Estimated by a model fitted to DFT

zinc-blende GaP in F-43m, #216, molybdenum–silicon complex (Mo_Ga–Si_Ga) | ML-estimated HSE06 | pairing energy for neutral defects (positive = bound) 0.92 eV
β-Si3N4, arsenic–arsenic complex (As_N–As_Si) | ML-HSE06 | pairing energy for Fermi energy at the conduction band edge (positive = bound) 1.24 eV
sinoite (Si2N2O), molybdenum–vacancy complex (Mo_Si–V_Si) | ML-predicted HSE06 | pairing energy for Mo_Si^{0} + V_Si^{3-} -> (Mo_Si–V_Si)^{3-} (positive = bound) 1.85 eV
alpha-Al2O3, zirconium–beryllium complex (Zr_Al–Be_i) | ML-predicted HSE06 | pairing energy for neutral defects (positive = bound) 1.36 eV
wurtzite AlN, zinc–potassium complex (Zn_Al–K_i) | ML-estimated HSE06 | pairing energy for neutral defects (positive = bound) 5.56 eV
beta-Ga2O3, molybdenum–sodium complex (Mo_Ga–Na_Ga) | ML-estimated HSE06 | pairing energy for Fermi level at the host's own trapped hole's level (positive = bound) 0.31 eV
m-HfO2, barium–chromium complex (Ba_Hf–Cr_i) | estimated HSE06 | pairing energy for Fermi energy at the conduction band edge (positive = bound) -0.23 eV
cubic In2O3, boron–niobium complex (B_In–Nb_In) | ML-estimated HSE06 | pairing energy for B_In^{+} + Nb_In^{2+} -> (B_In–Nb_In)^{3+} (positive = bound) -0.09 eV
4H-SiC, fluorine–carbon complex (F_Si–C_i) | estimated HSE06 | pairing energy for Fermi energy at the valence band edge (positive = bound) 1.11 eV
tetragonal SrTiO3 in I4/mcm, Ta on Ti's site next to a vacancy of Sr | ML-estimated HSE06 | pairing energy for Fermi energy at the conduction band edge (positive = bound) -0.04 eV
diamond-cubic Ge in Fd-3m, In on Ge's site next to interstitial Fe | ML-estimated HSE06 | pairing energy for Fermi energy at the valence band edge (positive = bound) 0.47 eV
alpha-quartz SiO2 in P3_221, #154, potassium–lithium complex (K_i–Li_i) | ML-estimated HSE06 | pairing energy for K_i^{+} + Li_i^{+} -> (K_i–Li_i)^{2+} (positive = bound) -1.02 eV
BN in F-43m, Li on B's site next to Mn on B's site | ML-estimated HSE06 | pairing energy for neutral defects (positive = bound) 3.46 eV
monoclinic ZrO2 in P21/c, Cd on Zr's site next to Y on Zr's site | ML-HSE06 | pairing energy for Cd_Zr^{0} + Y_Zr^{0} -> (Cd_Zr–Y_Zr)^{0} (positive = bound) 0.88 eV
rutile SnO2 in P4_2/mnm, #136, molybdenum–tantalum complex (Mo_Sn–Ta_Sn) | ML-HSE06 | pairing energy for Mo_Sn^{0} + Ta_Sn^{+} -> (Mo_Sn–Ta_Sn)^{+} (positive = bound) 0.21 eV
GaSb-I, vacancy–copper complex (V_Sb–Cu_i) | ML-HSE06 | pairing energy for neutral defects (positive = bound) 1.53 eV
wurtzite GaN in P63mc, S on N's site next to interstitial Mn | ML-predicted HSE06 | pairing energy for Fermi energy at mid-gap (positive = bound) -0.69 eV
zinc-blende GaAs in F-43m, #216, lithium–zirconium complex (Li_Ga–Zr_Ga) | surrogate HSE06 | pairing energy for Li_Ga^{-} + Zr_Ga^{+} -> (Li_Ga–Zr_Ga)^{0} (positive = bound) 0.41 eV
anatase TiO2 in I41/amd, C on Ti's site next to S on O's site | ML-estimated HSE06 | pairing energy for C_Ti^{0} + S_O^{4+} -> (C_Ti–S_O)^{4+} (positive = bound) 2.49 eV
InGaZnO4 in P2/m, Li on Zn's site next to Si on Zn's site, an ordered alloy | surrogate HSE06 | pairing energy for neutral defects (positive = bound) 3.25 eV
wurtzite ZnO, tin–zirconium complex (Sn_Zn–Zr_Zn) | ML-predicted HSE06 | pairing energy for Sn_Zn^{+} + Zr_Zn^{2+} -> (Sn_Zn–Zr_Zn)^{3+} (positive = bound) -0.9 eV
monoclinic ordered Hf0.5Zr0.5O2 in Pc, #7, oxygen–chromium complex (O_Hf–Cr_i), long-range-ordered alloy | estimated HSE06 | pairing energy for neutral defects (positive = bound) 3.58 eV
zinc-blende InP, boron–selenium complex (B_In–Se_P) | ML-estimated HSE06 | pairing energy for B_In^{0} + Se_P^{+} -> (B_In–Se_P)^{+} (positive = bound) 0 eV
diamond cubic Si in Fd-3m, interstitial Na next to interstitial Ni | ML-predicted HSE06 | pairing energy for neutral defects (positive = bound) 0.06 eV